YScB2O6 (#5)
functional: ML-DFT-r2SCAN
shear modulus μ: 54 GPa

Co46Ga23Hf21Ta10 metallic glass
functional: ML-DFT-r2SCAN
remark: a learned potential made the glass
formation energy relative to the pure elements: -0.17 eV atom⁻¹

CeCo2Si2 (I4/mmm), (110) surface
functional: an ML model of the study of adsorption in HSE06+D4 (starting from r²SCAN's structures)
CH3 adsorption energy (HSE06+D4): 0.10 eV

KSrLaBr6 (potassium strontium lanthanum bromide) (#163), point defect La_i
functional: ML-r²SCAN+rVV10 with HSE06 band edges
remark: further charges may be stable
(0/−) charge transition level above the VBM: 5.31 eV

Pd4MnC5 (I4/m), (001) surface
functional: ML-DFT-r2SCAN
work function Φ: 4.67 eV

Sr2PdGa3In4 intermetallic (#115)
functional: ML-DFT-r2SCAN
Drude plasma frequency: 4.58 eV

Pt2SnS6 (platinum tin sulfide) (#12)
functional: ML-r²SCAN and r²SCAN+rVV10
high-frequency dielectric constant: 9.6

rhodium, dilute limit of Sn doping
functional: ML-DFT-r2SCAN
enthalpy of solution from the pure element: -0.70 eV

Y3Rh4Si12 (Cmce), neutral Si vacancy, Si-rich
functional: ML-DFT-r2SCAN
defect formation energy: 0.49 eV

Cs2SnAs2Se6 (P-3)
functional: ML-DFT-r2SCAN
effective hole mass: 1.90 mₑ

β-(AlxGa1−x)2O3 (x = 0.375)–β-(AlxGa1−x)2O3 (x = 0.625) heterointerface, pseudomorphic on β-Al0.5Ga1.5O3(001)
functional: an ML model of a dielectric-dependent hybrid + spin-orbit coupling
remark: this method failed a lab check
hole barrier from β-Al0.75Ga1.25O3 into β-Al1.25Ga0.75O3: 0.14 eV

Mg3Zn4Si (magnesium zinc silicide) (#166), (01-18) surface plane
functional: ML-r²SCAN+rVV10
work function Φ: 3.99 eV

amorphous Ge55Sr26La19 oxynitride with 46% N
functional: ML-r²SCAN+rVV10
remark: a learned potential made the glass
density (d): 5.10 g/cm³

RuO2(110)/single-layer WSi2N4 contact
functional: ML-r²SCAN+rVV10
unrelaxed work of adhesion: 0.41 J/m2

ordered CuGeSe2.9375S0.0625 (#139)
functional: ML-r²SCAN, over all directions
conduction-band effective mass: 0.68 mₑ

LaPtNbO6 (lanthanum platinum niobium oxide) (#14)
functional: ML-DFT-HSE06
predicted E_g: 3.09 eV

Ge(001)/AuAl2 interface
functional: ML-DFT-r2SCAN
interface energy: 0.94 J/m2

Eu2Ga3PRh4 (I4/mmm)
functional: ML-DFT-r2SCAN
room-temperature resistivity: 31.5 μΩ·cm

amorphous 75Ta2O5·25Y2O3
functional: ML-r²SCAN+rVV10
remark: a learned potential made the glass
elastic modulus: 96 GPa

tetragonal W5Si3(100) on a cubic BAs(110) substrate
functional: ML-r²SCAN+rVV10 with HSE06 band edges
remark: this method failed a lab check
φ_Bn: 1.29 eV

HGe(112) surface (#123)
functional: ML-DFT-r2SCAN
surface energy σ: 0.18 J/m2

MnLu2Se4 bilayer
functional: ML-r²SCAN+rVV10
remark: this method failed a lab check
ideal work of separation: 0.315 J/m2

AgLiNaKTe2Se6 (#11)
functional: ML-r²SCAN+rVV10
effective hole mass: 0.78 mₑ

BZT (barium zinc tantalate)
functional: ML-DFT-r2SCAN
remark: without LO-TO splitting
highest-frequency Γ mode without LO–TO splitting: 815 cm⁻¹

Bi2GeS4 (#166), point defect Li_i
functional: an ML model of the study of a defect (r²SCAN+rVV10, against HSE06's band edges)
remark: further charges may be stable
mid-gap defect formation energy in the most favourable chemical-potential limit: 0.06 eV

CsMoTcO7 (cesium molybdenum technetium oxide) (#15)
functional: ML-r²SCAN+U
conduction-band effective mass: 10.4 mₑ

Al2AsP (P-4m2), interstitial N
functional: an ML model of the study of a defect (r²SCAN, against HSE06's band edges)
remark: further charges may be stable
mid-gap defect formation energy in the most favourable chemical-potential limit: 3.36 eV

Sn6MgCa3Ba2As8(511) surface (#36), from the bulk band edges
functional: ML-DFT-HSE06
valence band maximum below the vacuum level: 4.00 eV

P21/c Pd7Se2(001) on P63/mmc BaAgP(10-10)
functional: ML-r²SCAN+rVV10
remark: this method failed a lab check
work of separation W_sep: 1.84 J/m2

LuZr2Mn18Al18 (P-1)
functional: ML-DFT-r2SCAN
predicted E_g: 0.00 eV

GeAl (#194)
functional: ML-r²SCAN+rVV10
enthalpy of formation: 0.11 eV atom⁻¹

LuUIn intermetallic (#189)
functional: ML-r²SCAN+rVV10
enthalpy of formation: -0.23 eV atom⁻¹